titanium boron oxide glass (B/(Ti+B) = 0.35)
functional: ML-r²SCAN+rVV10
remark: a learned potential made the glass
average bond distance: 1.800 Å

amorphous Si46Hf38Ni9Ca7 oxynitride with 50% N
functional: ML-r²SCAN+rVV10
remark: a learned potential made the glass
average bond distance: 2.001 Å

Te-Ge-S-Se glass (21 at.% Ge, 21 at.% S and 20 at.% Se, balance Te)
functional: ML-r²SCAN+rVV10
remark: a learned potential made the glass
average bond distance: 2.472 Å

amorphous Ag12P13Te70Se5
functional: ML-r²SCAN+rVV10
remark: a learned potential made the glass
average bond distance: 2.767 Å

P-H-Si glass (23 at.% H and 3 at.% Si, balance P, 1.976 g/cc)
functional: ML-r²SCAN+rVV10
remark: a learned potential made the glass
average bond distance: 2.288 Å

As-Se-Hf glass (33 at.% Se and 24 at.% Hf, balance As)
functional: ML-r²SCAN+rVV10
remark: a learned potential made the glass
average bond distance: 2.537 Å

tungsten lanthanum aluminum phosphorus oxide glass (La/(W+La+Al+P) = 0.34, Al/(W+La+Al+P) = 0.18, P/(W+La+Al+P) = 0.09)
functional: ML-r²SCAN+rVV10
remark: a learned potential made the glass
average bond distance: 2.115 Å

amorphous Sn74Co17Ga9 oxide
functional: ML-r²SCAN+rVV10
remark: a learned potential made the glass
average bond distance: 2.048 Å